Estimated by a model fitted to DFT

| Compound | Space group | Case | Theory | Eb (positive if bound) for F_O⁺¹ + Li_Y⁻² ⇌ (F_O-Li_Y)⁻¹ [eV] |
|---|---|---|---|---|
| cubic Y2O3 | Ia-3 | F on O's site next to Li on Y's site | surrogate HSE06 | 1.11 |